Output of a DFT surrogate (not first-principles results):

With ML-r²SCAN with HSE06 band edges, we obtain for V_O in Ca3(BO3)As (Cmcm, #63) (remark: further charges may be stable) a (1+/0) defect level above the top of the valence band of 1.05 eV.

With ML-r²SCAN with HSE06 band edges, we obtain for Cl_O in Sr2GaNbO6 (I4/m, #87) (remark: further charges may be stable) a (1+/0) defect level above the top of the valence band of 4.05 eV.

With ML-DD-RSH-CAM, we obtain for Nd on Cu's site in Cu2WS4 (I-42m) (remark: further charges may be stable; 4f levels left out) a (1+/0) defect level above the top of the valence band of 2.18 eV.

Calculations on Se vacancy in BaCaSe2 (P4/nmm) with ML-HSE06 (remark: further charges may be stable) yield a (1+/0) defect level above the top of the valence band of 2.54 eV.